* Y3ZnC (Pm-3m): ML-PBEsol + SOC bulk resistivity at room temperature 124 μΩ-cm
* K2IrO3 (Cmc21): ML-r²SCAN G 15.6 GPa
* KLi2NbO4 (P21/m): ML-r²SCAN conduction-band effective mass 2.67 m_e
* Be2Tc3O8 (P63mc): ML-r²SCAN G 95 GPa
* InGaO3 (P63/mmc), (11-20) surface: ML-r²SCAN IP 6.36 eV
* Cd2Sn5S8 (P-3m1): ML-r²SCAN G 16.8 GPa
* 3C-Ag, single bismuth impurity atom: ML-r²SCAN enthalpy of dissolution of the solute from its elemental form 0.58 eV
* a-Mg27As18Se55: ML-r2SCAN+rVV10 (remark: a learned potential made the glass) energy of formation from the elements -0.68 eV atom⁻¹
* Bi2RuO6 (Cm), neutral vacant ruthenium site (Vac_Ru), Ru-rich: ML-r²SCAN E_form 6.42 eV
* HfTaFeCoAs2 (Pmn21): ML-G0W0 with spin-orbit coupling predicted VBM–CBM gap 1.16 eV
* CdGaPS (P3m1), (01-11) surface: ML-RPBE adsorption energy of atomic carbon at the GGA-RPBE level 4.23 eV
* LaMg9Ni3 (C2/m), diffusion of interstitial magnesium, path: the easiest: ML-r2SCAN on a learned potential's paths activation energy for migration 0.11 eV
* a-SiO2/a-HfO2 (oxide layer: 50% Eu + 50% Li): ML-r²SCAN (remark: a learned potential made the glass; this method failed a lab check; the HfO2 is largely crystalline) ΔV_th -0.695 V
* CaCrSb(001) surface (P4/nmm): an ML model of the study of adsorption in HSE06+D4 (starting from r2SCAN+rVV10's structures) HSE06-D4 adsorption energy of CO -0.70 eV
* Sc2SnTe4(310) surface (C2/m): an ML model of the study of adsorption in HSE06+D4 (starting from r2SCAN's structures) adsorption energy of oxygen from HSE06 with the D4 dispersion correction 0.30 eV
* CuCrO3 (C2/c): ML-r2SCAN+U compression modulus 188 GPa
* Pb3V2O8 (C2): ML-r²SCAN formation energy -2.06 eV atom⁻¹
* Pt (001)/SrMoO3 (110) (cubic perovskite structure) stack: ML-r2SCAN+rVV10 (remark: this method failed a lab check) work of separation 2.32 J/m2
* orthorhombic Hf3AlN (001) grown on c-BN (111)B, coincidence cell 3: ML-r2SCAN+rVV10 (remark: this method failed a lab check) work of separation 3.59 J/m2
* Zr6Si (Pbcm), Zr_Si + Si_Zr antisite pair, charge: 0: ML-r²SCAN total energy change on exchanging the positions of two nearby atoms 1.92 eV
* As (0001)/monolayer InSe contact: ML-r2SCAN+rVV10 work per unit area to rigidly separate the interface 0.23 J/m2
* LiAgIn2Te4 (P2221): ML-HSE06 electronic contribution to the dielectric constant 7.27
* RbBe2F5 (C2/c): ML-HSE06 electronic contribution to the dielectric constant 1.86
* SmCd2SbO6 (P-42m), at 300 K: ML-r²SCAN isotopically pure lattice thermal conductivity 3.4 W m⁻¹ K⁻¹
* CdTe/Cd0.625Mg0.375Te interface, strained to CdSe0.1875Te0.8125 (110): ML-HSE06 + SOC (remark: this method failed a lab check) conduction band offset of Cd0.625Mg0.375Te with respect to CdTe 0.32 eV
* Cd0.625Mg0.375S0.1875Se0.8125/CdS on InP(110): ML-HSE06 + SOC (remark: this method failed a lab check) conduction band offset of CdS with respect to Cd0.625Mg0.375S0.1875Se0.8125 -0.37 eV
* NbW2MoB4 (Amm2): ML-r²SCAN formation energy -0.56 eV atom⁻¹
* a-Al0.58W0.29Zr0.13O0.878N0.748: ML-r2SCAN with HSE06's shift (remark: a learned potential made the glass; this method failed a lab check) predicted optical band gap (Tauc) 3.38 eV
* As (Cmce), dilute Sc solute: ML-r2SCAN+rVV10 enthalpy of dissolution of the solute from its elemental form -1.54 eV
* C5H3N2S2 (P21): ML-r2SCAN+rVV10 conduction-band effective mass 4.8 m_e
* NaPt2S3 (P-3m1): ML-r²SCAN (remark: without LO-TO splitting) top zone-centre optical mode 353 cm-1
* BiGa7Ti8F48 (P-1): ML-PBEsol+U static relative permittivity 7.9